To the reader: each result here is what a machine-learned model estimates the named functional would give, not a calculation or measurement. Some random noise has been added.

For a system consisting of Te incorporated on the O sublattice complexed with Hf in an interstitial position in rutile SnO2, the ML-estimated HSE06 E_b for neutral pair from neutral constituents (positive if bound) is 0.59 eV.
Applied to a vacancy–silver defect pair (Va_O–Ag_i) in A-La2O3, ML-estimated HSE06 gives the binding energy of the complex for neutral defects (isolated defects minus complex) as 3.0 eV.
Property: binding energy E$_{b}$ (energy released on pairing) for neutral pair from neutral constituents; system: antimony on the oxygen site paired with zirconium on the zinc site in wurtzite ZnO (No. 186); ML-estimated HSE06 value: 1.0 eV.
Entry for the Ta–Pd complex (Ta(Si)–Pd(i)) in Hf1 O4 Si1 (I41/amd, no. 141): ML-estimated HSE06 binding energy (positive if they attract) (between neutral defects) = 1.3 eV.
